Estimates, from a fitted model

For each compound: ML-estimated melting point [K]; ML-estimated bulk modulus B [GPa]
YP$_{2}$ is 1700, 80
Mg2OsI4Cl4 is 650, 16
tin(IV) chloride is 290, 8
Sc57Co13 is 1300, 65
Ag$_{3}$TeO$_{4}$F is 930, 72
Cl6Cs3Er is 1100, 16
HoS$_{0.792}$Se$_{0.198}$O$_{0.006}$ is 2400, 100
Ca$_{0.1}$Sr$_{0.9}$F$_{2}$ is 1600, 72
CdLiCl$_{3}$ is 710, 26
GeSb$_{2}$ is 800, 40
NiCa [Pm$\bar{3}$m] is 1000, 50
CsLiWO4 is 1100, 22
TbBe$_{13}$ is 1900, 120
Pt$_{2}$N$_{6}$ is 850, 80
GaCe is 1500, 57
Mg2SnS3O13 is 1100, 47
BaK$_{0.4}$Na$_{1.6}$MgP$_{2}$O$_{8}$ is 1400, 78
Sr2Ni3F10 is 1400, 76
Ru$_{3}$B$_{4}$ is 2100, 310
Fe$_{3}$Sr$_{2}$P is 1400, 66
Sb$_{7}$Ru$_{3}$ is 1400, 110
YbAl is 1300, 52
TlSc$_{3}$ is 1600, 67
SnCl$_{5}$ is 290, 7.7